# Output of a DFT surrogate for real and hypothetical materials (not first-principles results)

| Crystal | Space group | Case | Method | Remark | Result |
|---|---|---|---|---|---|
| AgAt | F-43m | (331) surface | ML-r2SCAN+rVV10 | - | surface energy 0.2 J/m2 |
| amorphous S₄₁Ge₃₁Sb₂₈ | - | - | ML-r2SCAN+rVV10 | a learned potential made the glass | formation energy -0.1 eV/atom |